Surrogate-model predictions

Pm-3m TmIn3(100) on Fm-3m Pt(111) by estimated r2SCAN+rVV10 => interfacial work of separation 3.95 J m-2
HfB2(11-20)/Pd3S(111) interface by estimated r2SCAN+rVV10 => interfacial work of separation 4.25 J m-2